{"compound": "KPdVO₄", "space_group": "P2₁/m", "method": "ML-r2SCAN", "static dielectric constant κ": 7.5}